Estimates, from a fitted model

ML-estimated incompressibility [GPa]:
LaOs₄Se₁₂: 75
Ni₂Mo₃C₀.₃N₀.₇: 343
RbCuBr₃: 15.2
ordered Cs₀.₅K₁.₅O: 27.9
Cr₂O₇Pb₂ [C2/c]: 54
Ba₃Ca₃Sc₂As₃F₉: 58
SrFe(SiSe3)2: 38.6
ScPt0.06Zr2.94Sb2: 100
K₀.₉₂Rb₀.₀₈Br: 15.1
NbOsP: 260
RbBi: 14.9
Al₀.₄₇Fe₀.₅₃O₂H [Pmn2₁]: 162
Na₀.₇₅Co₀.₉₆Fe₀.₀₄O₂ [P6₃/mmc]: 108
LuMgAg₂: 76
LiBr₀.₅₂Cl₀.₄₈: 30.0
AlCu0.0475Ag0.0025Se2: 24.9
AlNiGe: 132
CrIn₃AgCl₃O₅: 76
NaFe: 27.4
CrAsO₄: 93
LuMn₂: 91
Mg2Mo3N: 175
EuPt₃S₄: 112
K₄Y₃Hg₁₄Au₃: 40.8